Neural-network predictions for materials that may not exist.

When P63/mmc Ru(10-11) on Fm-3m GeTe(100) is calculated with ML-r2SCAN+rVV10 with HSE06 band edges (remark: this method failed a lab check), the electron barrier is 0.31 eV.